If I recall correctly, Al3O10 has an ML-estimated formation enthalpy per atom of -1.96 eV atom⁻¹.